Output of a DFT surrogate:

Zn2P2S6 [P-1, no. 2] was studied in ML-DFT-HSE06, where its predicted band gap equals 3.58 eV.
Within ML-DFT-HSE06, Fe4Pt3Si3O13 [P-43n, no. 218] is found to have a predicted band gap of 2.02 eV.